Approximate values from a learned model for known or invented materials:

[ML-hybrid DFT (HSE06)] CsNiC₁₃NF₄ [P1]: estimated energy band gap = 0.2 eV
[ML-hybrid DFT (HSE06)] CdZnLa3As3Te2 [Pmn21]: estimated energy band gap = 0.7 eV